{"compound": "tetragonal O32TaZr15", "space_group": "No. 127", "method": "ML-DD-r2SCANH", "estimated band gap [eV]": 1.46}
{"compound": "trigonal CGaGeNSZn", "space_group": "No. 156", "method": "ML-HSE06", "estimated band gap [eV]": 2.00}
{"compound": "Te solute in hcp Co at 600 K", "method": "ML-r2SCAN", "free energy of segregation to grain boundaries [eV]": -0.77}
{"compound": "Sc2FePt9", "space_group": "P4/mmm", "method": "ML-r2SCAN", "plasma frequency [eV]": 4.01}
{"compound": "orthorhombic AuIr7MoNb7", "space_group": "No. 51", "system": "neutral Nb vacancy (V(Nb)), Nb-rich limit", "method": "ML-r2SCAN", "formation energy [eV]": 2.23}
{"compound": "bilayer Th2SeTe2", "method": "ML-r2SCAN+rVV10", "remark": "this method failed a lab check", "work of separation [J/m²]": 0.299}
{"compound": "tetragonal magnesium silicon diphosphide", "space_group": "No. 122", "system": "P self-interstitial (P(i)), in the growth limit that most favours this defect", "method": "ML-r2SCAN with HSE06 band edges", "remark": "further charges may be stable", "formation energy with Fermi level in mid gap [eV]": 2.58}
{"compound": "zinc-blende ZnTe(110)/rock-salt LuN(100) interface", "method": "ML-r2SCAN+rVV10", "remark": "this method failed a lab check", "work of separation [J/m²]": 0.47}
{"compound": "rhombohedral Ge4LaMgZn2", "space_group": "No. 166", "method": "ML-r2SCAN", "plasma frequency [eV]": 4.53}
{"compound": "P-3m1 Ti2O(01-11) on Fm-3m BaF2(111)", "method": "ML-r2SCAN+rVV10 with HSE06 band edges", "remark": "this method failed a lab check", "electron barrier [eV]": 1.59}
{"compound": "monoclinic Cd2S3SeZn2", "space_group": "No. 5", "method": "ML-HSE06", "electronic permittivity": 5.42}
{"compound": "Ca2V2O7", "space_group": "P42/mnm", "method": "ML-r2SCAN", "static dielectric constant": 10.8}
{"compound": "amorphous In58Zn37Ge5 oxide", "method": "ML-r2SCAN+rVV10", "remark": "a learned potential made the glass", "formation energy [eV/atom]": -1.70}
{"compound": "rhombohedral AlAu2OsSc4", "space_group": "No. 166", "method": "ML-r2SCAN", "shear modulus [GPa]": 45.5}
{"compound": "amorphous Sn61Ge22Ba9Hf8 oxide", "method": "ML-r2SCAN+rVV10", "remark": "a learned potential made the glass", "density [g/cm³]": 6.16}
{"compound": "orthorhombic F8FeRb5", "space_group": "No. 65", "method": "ML-HSE06", "estimated band gap [eV]": 4.95}
{"compound": "film of ScPt3 on F-terminated diamond(110)", "method": "ML-r2SCAN", "interface energy [J/m²]": -3.25}
{"compound": "cubic Co4Cr9Pd4Sc3", "space_group": "No. 216", "method": "ML-r2SCAN", "formation energy [eV/atom]": -0.06}
{"compound": "orthorhombic N2ZnZr", "space_group": "No. 33", "system": "(010)-oriented surface", "method": "ML-r2SCAN+rVV10", "surface energy [J/m2]": 1.82}
{"compound": "monoclinic Ge2N4Si", "space_group": "No. 11", "system": "(001)-oriented surface", "method": "ML-r2SCAN", "surface energy [J/m2]": 1.47}
{"compound": "tetragonal ReV7Y3", "space_group": "No. 119", "system": "vanadium vacancy migration, path: the easiest", "method": "ML-r2SCAN on a learned potential's paths", "migration barrier [eV]": 0.70}
{"compound": "CsLi2BaBr5", "space_group": "P4/mmm", "method": "ML-r2SCAN+rVV10", "electron effective mass [m_e]": 0.60}
{"compound": "Ga on ZnO(10-10)", "method": "ML-r2SCAN", "interface energy [J/m²]": 0.52}
{"compound": "film of YNi3 on SiGe(110)", "method": "ML-r2SCAN with HSE06 band edges", "remark": "this method failed a lab check", "electron barrier [eV]": 0.58}
{"compound": "tetragonal BaHg2In2", "space_group": "No. 139", "method": "ML-r2SCAN", "resistivity at 300 K [μΩ cm]": 23.7}
{"compound": "tetragonal double perovskite barium holmium tantalate", "system": "(120)-oriented surface, from the bulk band edges", "method": "ML-r2SCAN", "remark": "4f levels left out", "ionization potential [eV]": 4.87}
{"compound": "monoclinic Fe2GaKSi7", "space_group": "No. 11", "method": "ML-HSE06", "formation energy [eV/atom]": -0.08}
{"compound": "tetragonal AlCuTe4Zn2", "space_group": "No. 121", "method": "ML-r2SCAN", "mean lattice thermal conductivity with one isotope of each element at 300 K by the Boltzmann equation in r2SCAN [W/(m K)]": 12.0}
{"compound": "orthorhombic P2S5Sc6Tm3", "space_group": "No. 59", "system": "(121)-oriented surface", "method": "ML-rev-vdW-DF2", "surface energy [J/m2]": 1.13}
{"compound": "orthorhombic IrRh5Y6", "space_group": "No. 65", "method": "ML-r2SCAN", "plasma frequency [eV]": 4.07}
{"compound": "hexagonal AuBa5RhSb5", "space_group": "No. 187", "method": "ML-r2SCAN", "mean linear thermal expansion at 300 K [ppm/K]": 14.8}
{"compound": "Ag(111)/thortveitite-structured Y2Si2O7(110)", "method": "ML-r2SCAN+rVV10 with HSE06 band edges", "electron barrier [eV]": 2.71}